# Machine-learning estimates

compound, symmetry, system, method, remark, result
Fe2NiO4, No. 46, -, "ML-r2SCAN+U, with HSE06's ε∞", -, static dielectric constant 13.9
Na deposited on H-terminated diamond(110), -, -, ML-r2SCAN, -, interface energy -0.65 J/m²
AsBSn2, No. 122, "As_Sn + Sn_As antisite pair, charge: 0", ML-r2SCAN, -, energy to exchange two nearby atoms 1.91 eV
"Al0.6875In0.3125N/Al0.875In0.125N, strained to ZnO (0001)", -, -, ML-HSE06 with spin–orbit coupling, this method failed a lab check, electron barrier from the first layer into the second 0.82 eV
Bi4S6Te3Zn2, No. 13, -, ML-r2SCAN+rVV10, without LO-TO splitting, highest zone-center phonon frequency 312 cm-1
crystalline Ti3Hf on amorphous Al2O3 with 7 O/nm² between them, -, -, ML-r2SCAN, a learned potential made the glass; this method failed a lab check, effective work function 3.47 eV
AsNbZr, No. 62, -, ML-r2SCAN+rVV10, -, predicted band gap 0.00 eV
NaYBr4, P2/m, (100) surface, ML-r2SCAN, -, ionization energy 7.52 eV
BiLaO2Te, No. 63, -, ML-r2SCAN+rVV10, -, shear modulus 36.5 GPa
CaSi2Zn4, No. 63, -, ML-r2SCAN, -, plasma frequency 4.04 eV
FNa3Te, No. 221, H_i defect, "an ML model of the study of a defect (r2SCAN+rVV10, against HSE06's band edges)", further charges may be stable, "defect's formation energy in mid-gap, under the growth that favours it 2.25 eV"
GaAl3O6, R3, interstitial Au, "an ML model of the study of a defect (r2SCAN, against HSE06's band edges, with one trapped carrier's self-interaction removed)", further charges may be stable, "defect's formation energy in mid-gap, under the growth that favours it 8.67 eV"
PdZn deposited on GaSb(110), -, -, ML-r2SCAN, -, interface energy 0.67 J/m²
Al2Au4GaY, No. 166, -, ML-r2SCAN, -, predicted band gap 0.00 eV
amorphous Ni0.75Ga0.14P0.11 alloy, -, -, ML-r2SCAN, a learned potential made the glass, density 8.44 g/cm³
Sr2Ta2O7(010) covered by ScNiBi(110), -, -, ML-r2SCAN+rVV10 with HSE06 band edges, -, valence offset (film less substrate) 4.34 eV
LaGa2 deposited on InGaAs2(001), -, -, ML-r2SCAN, -, interface energy -0.08 J/m²
(100) PdSc surface, No. 221, -, ML-PBEsol, -, surface energy 1.71 J/m2
Ge3S2Te, No. 164, -, ML-r2SCAN+rVV10, -, bulk modulus 43.5 GPa
MgMnN2, No. 33, -, ML-HSE06, -, electronic permittivity 8.9
Y0.9Hf0.1O1.55 on an InP substrate, -, -, "ML-r2SCAN with hybrid band edges, after melting in r2SCAN", this method failed a lab check, electron barrier 2.38 eV
interface between Au(001) and B-type pentoxide-type Nb2O5(110), -, -, ML-r2SCAN+rVV10 with HSE06 band edges, -, electron barrier 1.76 eV
monoclinic Al2O3(100) covered by Ba2OTe(001), -, -, ML-r2SCAN+rVV10 with HSE06 band edges, -, valence offset (film less substrate) 3.04 eV
"Al2O3–HfMn interface, with 4.5 interfacial O atoms per nm²", -, -, ML-r2SCAN, a learned potential made the glass; this method failed a lab check, effective work function 3.69 eV